Estimates, from a fitted model

Each compound, then its ML-estimated Debye temperature [kelvins]
SnTeIr is 294
BAu2 is 190
Ca2FeSbO6 is 559
LiMgRhSi is 418
K3BaPrCu is 115
Sr2CaW0.26S0.74O6 is 412
LuVCo2Sb2 is 334
YSm4Au [F-43m] is 162